- sodium plumbite (#15): ML-DFT-r2SCAN average phonon frequency 235 cm^-1
- Ti2In5 (P4/mbm): ML-DFT-r2SCAN average phonon frequency 134 cm^-1